Learned estimates of DFT results for real and hypothetical materials (not first-principles results)

With ML-r2SCAN+rVV10 with HSE06 band edges, we obtain for oxygen incorporated on the arsenic sublattice (O_As) in ordered Mg0.5Zn0.5SnAs2 [I-4] (growth conditions most conducive to defect formation) (remark: further charges may be stable) a formation energy with Fermi level in mid gap of 3.0 eV.

Calculations on AcSiSe3 [P2_1/c] with ML-r2SCAN+rVV10 yield a hole mass of 1.2 m_e.

Calculations on F on Te's site in TeO2 [P212121] (in the growth that favours it most) with ML-r2SCAN with HSE06 band edges (remark: further charges may be stable) yield a formation energy with Fermi level in mid gap of 2.3 eV.

Calculations on the (100) face of Be6Cu2Pd [I4_1/amd] with ML-RPBE yield an adsorption energy of CO by RPBE of -1.2 eV.

Calculations on Ti2KSbO6 [Pma2] with ML-HSE yield an electronic permittivity of 4.1.

With ML-HSE, we obtain for Bi2O2(SO3) [Pc] an electronic permittivity of 4.6.

Calculations on Ta12Y4O35S [P1] with ML-r2SCAN and HSE06 yield an electronic permittivity of 4.7.

With ML-HSE, we obtain for C12H20ZnN12Na2O18 [P-1] a predicted band gap of 5.0 eV.